Machine-learning estimates, not calculations

Q: What does ML-predicted r2SCAN+rVV10 give for a film of cubic LaMg(100) on cubic SrS(100) (remark: this method failed a lab check: work of separation)?
A: The interface separation energy is 0.68 J/m^2.

Q: What does ML-predicted r2SCAN+rVV10 give for a film of cubic ScNi₂(100) on cubic Rb₂O(100) (remark: this method failed a lab check: work of separation)?
A: The interface separation energy is 2.06 J/m^2.

Q: What does ML-predicted r2SCAN+rVV10 give for a film of monoclinic HfSe₃(101) on orthorhombic CdP₂(100)?
A: The interface separation energy is 0.42 J/m^2.

Task: estimate the ML-predicted r2SCAN+rVV10 result for a film of rhombohedral LaCuO₃(101̄4) on tetragonal MoO₂(101).
Answer: interface separation energy 3.08 J/m^2